These calculated values have been blurred a little, so none is exact.

The short answer is that the approximate r2SCAN+rVV10 unrelaxed work of adhesion for a TaS<sub>2</sub> contact to monolayer MoSi<sub>2</sub>N<sub>4</sub> is about 0.22 J/m².
Approximate r²SCAN | Sc on an a-SiO<sub>2</sub> substrate (remark: a learned potential made the glass) | unrelaxed W<sub>sep</sub> | 3.8 J/m²
At the approximate r²SCAN level, the unrelaxed W<sub>sep</sub> for Al<sub>3</sub>Zn on an a-ZrO<sub>2</sub> substrate (remark: a learned potential made the glass) is 2.0 J/m².
The short answer is that the approximate r²SCAN unrelaxed W<sub>sep</sub> for Zr<sub>3</sub>Ni on an a-SiO<sub>2</sub> substrate (remark: a learned potential made the glass) is 2.86 J/m².
For a system consisting of crystalline Ta3Ti on amorphous ZrO2 with 4.5 O/nm² between them (remark: a learned potential made the glass), the approximate r²SCAN unrelaxed W<sub>sep</sub> is about 3.7 J/m².
For Mn on an a-HfO<sub>2</sub> substrate (remark: a learned potential made the glass), the approximate r²SCAN unrelaxed W<sub>sep</sub> is about 3.31 J/m².
The predicted unrelaxed W<sub>sep</sub> for largely disordered Y3Pt on amorphous ZrO2 (remark: a learned potential made the glass), using approximate r²SCAN, is 5.15 J/m².
Here the unrelaxed work of adhesion for a NbN(100) contact to monolayer PbI<sub>2</sub> (remark: the sheet didn't stay whole) is given by approximate r2SCAN+rVV10 as 0.69 J/m².
Method: approximate r²SCAN; property: unrelaxed W<sub>sep</sub>; structure: Sc<sub>3</sub>Mo on an a-HfO<sub>2</sub> substrate (remark: a learned potential made the glass); value: 3.1 J/m².
The approximate r²SCAN unrelaxed W<sub>sep</sub> for Mo<sub>3</sub>Hf on an a-ZrO<sub>2</sub> substrate (remark: a learned potential made the glass) is 3.40 J/m².
With the approximate r2SCAN+rVV10 functional, the unrelaxed work of adhesion for a 1T-TaSe<sub>2</sub> contact to monolayer Sb<sub>2</sub>Te<sub>3</sub> works out to about 0.79 J/m².
Modelling crystalline Ta3HfN4 on amorphous HfO2 with 7 O/nm² between them (remark: a learned potential made the glass) with approximate r²SCAN, one finds that the unrelaxed W<sub>sep</sub> is 4.20 J/m².
The short answer is that the approximate r2SCAN+rVV10 unrelaxed work of adhesion for an Ag(111) contact to monolayer TiS<sub>3</sub> is about 0.65 J/m².
The value we adopt for the approximate r²SCAN unrelaxed W<sub>sep</sub> of crystalline Ag3Ni on amorphous ZrO2 with 2 O/nm² between them (remark: a learned potential made the glass) is about 2.47 J/m².
The approximate r²SCAN data give the unrelaxed W<sub>sep</sub> for crystalline Cr on an a-ZrO<sub>2</sub> substrate, interfacial oxygen 4.5 nm⁻² (remark: a learned potential made the glass) as 2.76 J/m².
For Os<sub>3</sub>Bi on an a-ZrO<sub>2</sub> substrate (remark: a learned potential made the glass), the unrelaxed W<sub>sep</sub> at the approximate r²SCAN level of theory is about 0.28 J/m².
We consider W<sub>3</sub>Tl on an a-SiO<sub>2</sub> substrate (remark: a learned potential made the glass), for which the approximate r²SCAN unrelaxed W<sub>sep</sub> is 0.4 J/m².
Approximate r2SCAN+rVV10 predicts the unrelaxed work of adhesion for a 1T-TaSe<sub>2</sub> contact to monolayer phosphorene to be 0.09 J/m².
